Estimates from a network trained on simulations for materials that may not exist

When ScTaTcSn$_{2}$ (P6$_{2}$22) is calculated with ML-DFT-PBEsol, the B$_{0}$ is 143 GPa.
We ran ML-DFT (r2SCAN) on the (20-1) surface of AlNbO4 (C2/m) (from the bulk band edges) and found that its ionization potential is 7.0 eV.
We ran ML-DFT (r2SCAN) on ZrTi$_{2}$Al$_{3}$ (Cmmm) and found that its predicted bandgap energy is 0.0 eV.
When Y$_{7}$Zr$_{8}$OsN$_{16}$ (P$\bar{1}$) is calculated with ML-DFT (r2SCAN), the E$_{form}$ is -1.8 eV/atom.
We ran ML-DFT (r2SCAN) on Rh$_{4}$Ge (Cmcm) and found that its E$_{form}$ is -0.2 eV/atom.
When C$_{8}$H$_{6}$MoO$_{3}$ (P2$_{1}$/c) is calculated with ML-DFT (r2SCAN), the electron effective mass is 6 m_e.
When GaSc7O12 (I212121) (at 300 K) is calculated with ML-DFT (r2SCAN), the lattice thermal conductivity κ$_{pure}$ of isotopically pure material is 11 W/(m K).
We ran ML-DFT (r2SCAN) on In$_{2}$Cu$_{2}$TiS$_{4}$ (I$\bar{4}$2m) (at 300 kelvin) and found that its lattice thermal conductivity κ$_{pure}$ of isotopically pure material is 0.6 W/(m K).
We ran ML-DFT (r2SCAN) on the (111) facet of CsLiCeO$_{3}$ (Cmcm) and found that its surface energy per unit area is 0.5 J/m2.
When a W vacancy defect in Mg$_{6}$Si$_{3}$MoWSe$_{16}$ (P$\bar{3}$1c) is calculated with ML-r2SCAN+rVV10 with HSE06 band edges (remark: further charges may be stable), the (0/−) level relative to the valence band maximum is 0.6 eV.
When Ce$_{3}$ReN$_{6}$ (Cmc2$_{1}$) is calculated with ML-hybrid DFT (HSE06), the predicted bandgap energy is 0.4 eV.
We ran ML-DFT (r2SCAN) on the (10-1) surface of Mg9In7Ga7GeSe32 (P21/c) and found that its ionization potential is 5.8 eV.
We ran an ML model of a learned potential on a-Ge$_{7}$Sb$_{9}$Se$_{84}$ (at.%) and found that its density ρ is 4.3 g/cm³.
When Ti$_{2}$Rh$_{2}$SbAs (Pm) is calculated with ML-hybrid DFT (HSE06), the predicted bandgap energy is 1.5 eV.
When a-B$_{2}$O$_{3}$–SrO–GeO$_{2}$ (57.5 mol% B$_{2}$O$_{3}$, 26.8 mol% SrO, 15.7 mol% GeO$_{2}$) is calculated with ML-DFT (r2SCAN) (remark: a learned potential made the glass), the static dielectric constant is 6.0.
When the (103) surface of LiPdBi (I4mm) is calculated with ML-DFT (r2SCAN), the surface energy per unit area is 0.5 J/m2.
When ZnSe$_{2}$O$_{4}$·2H$_{2}$O (C2/c) is calculated with ML-r2SCAN+rVV10 (remark: without LO-TO splitting), the highest phonon wavenumber at q = 0 (without LO–TO splitting) is 3431 cm^-1.
We ran ML-DFT (r2SCAN) on GdLuY$_{2}$O$_{6}$ (Pmn2$_{1}$) and found that its B$_{0}$ is 151 GPa.
When Ir$_{5}$Pb$_{2}$Bi (P4/nmm) is calculated with ML-DFT (r2SCAN), the E$_{form}$ is 0.1 eV/atom.
When Al hopping between interstitial positions in AlGa$_{3}$P$_{4}$ (P$\bar{4}$3m) (ion charge: 3, path: the easiest) is calculated with ML-HSE06 on a learned potential's paths, the barrier height for migration is 1.3 eV.
We ran ML-HSE06 on a learned potential's paths on P migration by the vacancy mechanism in HgZnP2O7 (C2) (charge: 3, path: the easiest) and found that its barrier height for migration is 2.0 eV.
We ran ML-r2SCAN with HSE06's shift on a-Nb$_{2}$O$_{5}$–Bi$_{2}$O$_{3}$ (84 mol% Nb$_{2}$O$_{5}$, 16 mol% Bi$_{2}$O$_{3}$) (remark: a learned potential made the glass; this method failed a lab check) and found that its predicted Tauc band gap is 4.0 eV.
We ran ML-r2SCAN with HSE06's shift on a-Al$_{0.49}$Si$_{0.42}$Ca$_{0.09}$O$_{0.82}$N$_{0.57}$ (remark: a learned potential made the glass; this method failed a lab check) and found that its predicted Tauc band gap is 5.0 eV.
When the (010) facet of Ni$_{6}$ZnGa$_{5}$ (Cmmm) is calculated with ML-RPBE, the ΔE_OOH* (RPBE) is 3.6 eV.
When VCr$_{2}$GePt$_{5}$Rh$_{7}$ (Pmc2$_{1}$) is calculated with ML-DFT (r2SCAN), the plasma energy ħω_p is 3.0 eV.
When Lu$_{3}$SiC (Cmcm) is calculated with ML-DFT (r2SCAN), the B$_{0}$ is 93 GPa.
We ran ML-DFT (r2SCAN) on MgGaGeN$_{3}$ (P3m1) and found that its effective mass (holes) is 1.6 m_e.
We ran ML-DFT (r2SCAN) on the (110) facet of Sc$_{2}$Mo$_{3}$Ru (C2/m) and found that its workfunction is 3.4 eV.
We ran ML-r2SCAN+rVV10 on Fe(110) on YOF(0001) (rhombohedral oxyfluoride structure) (remark: this method failed a lab check) and found that its interfacial work of separation is 0.6 J/m2.
We ran ML-HSE06 + spin-orbit coupling on the GaP$_{0.25}$As$_{0.75}$/In$_{0.4375}$Al$_{0.3125}$Ga$_{0.25}$P heterojunction on a (001) In$_{0.625}$Al$_{0.375}$As substrate (remark: this method failed a lab check) and found that its VBM of GaAs$_{0.75}$P$_{0.25}$ relative to In$_{0.4375}$Al$_{0.3125}$Ga$_{0.25}$P is 0.5 eV.
We ran ML-hybrid DFT (HSE06) on the (11$\bar{1}$) facet of SrGa$_{2}$VO$_{6}$ (C2/c) (from the bulk band edges) and found that its ionization potential is 6.5 eV.
We ran ML-hybrid DFT (HSE06) on Mg(AlH$_{4}$)$_{2}$ (Pnma) and found that its predicted bandgap energy is 5.4 eV.